Approximate values from a learned model (not simulated directly):

crystal  space group  system  method  remark  result
Ir on β-Ga2O3(-201)  -  -  ML-r²SCAN with HSE06 band edges  this method failed a lab check  Ec − EF at the interface 1.07 eV
Fm3̄m NaF(100)/Pmc2₁ InGaN₂(010) [wurtzite (10-10)]  -  -  ML-r²SCAN+rVV10 with HSE06 band edges  -  valence band offset Ev(NaF) − Ev(InGaN₂) -4.46 eV
GaAg₂BS₄  #82  H interstitial defect (Hᵢ), under the most favorable growth conditions for the defect  ML-r²SCAN with HSE06 band edges  further charges may be stable  E_form (EF at midgap) 1.83 eV
CaV4O6  C2/c  -  ML-r²SCAN+U  without LO-TO splitting  highest-frequency Γ mode without LO–TO splitting 606 1/cm
amorphous Al₀.₅₄Zr₀.₂₄Sc₀.₂₂OxNy (N/(N+O) = 0.28)  -  -  ML-r²SCAN+rVV10  a learned potential made the glass  formation energy relative to the pure elements -2.87 eV/atom
β-In0.5Ga1.5O3/β-Al1.25In0.25Ga0.5O3 on β-Al0.25Ga1.75O3(001)  -  -  an ML model of a dielectric-dependent hybrid+SOC  this method failed a lab check  conduction band offset Ec(β-Al₁.₂₅In₀.₂₅Ga₀.₅O₃) − Ec(β-In₀.₅Ga₁.₅O₃) 1.02 eV
zinc manganese telluride (ZnMnTe₂)  #160  -  ML-r²SCAN and r²SCAN+rVV10  -  ε_inf 7.21
RbMnTlCl6  P-31m  -  ML-r²SCAN+rVV10  -  estimated band gap 1.60 eV